Surrogate-model predictions

When the Al_Ca-Lu_Ca complex in fluorite CaF2 is calculated with ML-estimated HSE06, the binding energy (positive if they attract) (Al_Ca(-1) + Lu_Ca(+1) → Al_Ca–Lu_Ca(0)) is 0.87 eV.
When hafnium substituting for silicon paired with sulfur on the oxygen site in α-quartz SiO2 [P3221] is calculated with surrogate HSE06, the energy released by the reaction Hf_Si(0) + S_O(0) → Hf_Si–S_O(0) is 0.08 eV.
When the Ta_Mo-O_i complex in 2H-MoS2 is calculated with estimated HSE06, the defect-pair binding energy for Ta_Mo(-1) + O_i(0) → Ta_Mo–O_i(-1) is 0.11 eV.
When arsenic at an oxygen site next to fluorine on the oxygen site in crystalline InGaZnO4, with Ga and Zn ordered in rows is calculated with ML-estimated HSE06, the reaction energy gain for As_O(+1) + F_O(+1) → As_O–F_O(+2) is -0.05 eV.
When a complex of an extra Na atom between lattice sites and B occupying one Hf site at nearest-neighbour separation in ferroelectric orthorhombic HfO2 is calculated with ML-predicted HSE06, the fixed-charge binding energy for B_Hf(0) + Na_i(+1) → B_Hf–Na_i(+1) is 1.03 eV.
When Br on N's site next to Cd on B's site in cubic BN is calculated with surrogate HSE06, the defect-pair binding energy for Br_N(+2) + Cd_B(-1) → Br_N–Cd_B(+1) is 1.94 eV.
When chlorine on the oxygen site next to scandium in place of one tin atom in alpha-SnO is calculated with ML-predicted HSE06, the neutral-state association energy is 1.08 eV.
When the Fe interstitial and the Al-on-Zr substitution side by side in monoclinic ZrO2 is calculated with ML-predicted HSE06, the binding energy (positive if they attract) (Al_Zr(-1) + Fe_i(0) → Al_Zr–Fe_i(-1)) is 0.58 eV.
When a nearest-neighbor pair of tantalum at a silicon site and aluminum replacing a silicon atom in β-Si3N4 is calculated with ML-predicted HSE06, the binding energy of the pair in charge state +1 is 0.11 eV.
When the Cl-on-O substitution in the first coordination shell of substitutional Nb on the Al site in θ-Al2O3 [C2/m] is calculated with ML-HSE06, the binding energy for E_F pinned at the valence band's top is -1 eV.
We ran estimated HSE06 on a complex of substitutional P on the Ga sublattice and a Li atom at an interstitial site in zinc-blende GaAs [F-43m] and found that its binding energy associated with P_Ga(+2) + Li_i(+1) → P_Ga–Li_i(+3) is -0.71 eV.
We ran ML-estimated HSE06 on interstitial H next to a N_i interstitial in germanium and found that its fixed-charge binding energy for H_i(+1) + N_i(-1) → H_i–N_i(0) is 2.24 eV.
When a complex of B on the Ga site and a Fe_i interstitial in wurtzite GaN is calculated with estimated HSE06, the association energy for B_Ga(0) + Fe_i(0) → B_Ga–Fe_i(0) is 0.79 eV.
We ran ML-HSE06 on Ag on Ga's site next to a vacancy of O in β-Ga2O3 and found that its complex binding energy for total charge +2 is 0.99 eV.
When the Pd_Si-Fe_i complex in diamond cubic Si [Fd-3m] is calculated with ML-estimated HSE06, the energy released by the reaction Pd_Si(0) + Fe_i(+1) → Pd_Si–Fe_i(+1) is 0.71 eV.
When a nearest-neighbor pair of a Ti interstitial and an extra, interstitial Co atom in rutile TiO2 is calculated with surrogate HSE06, the binding energy of the neutral pair is 0.58 eV.